Predictions of a model fitted to DFT for possibly hypothetical materials.

ML-r²SCAN+rVV10 run on Pb2Cu(OH)4I2 (P4mm) finished: modulus of rigidity (G) = 14.7 GPa
ML-r2SCAN run on monoclinic ordered FeAs0.25P0.75 (Pm) finished: modulus of rigidity (G) = 125 GPa
ML-r²SCAN+U run on Cs4Mo4(NCrO3)(CrO4)7 (P1) finished: modulus of rigidity (G) = 17.6 GPa
ML-r²SCAN+rVV10 run on C9H6O7Sr (P-1) finished: modulus of rigidity (G) = 14.2 GPa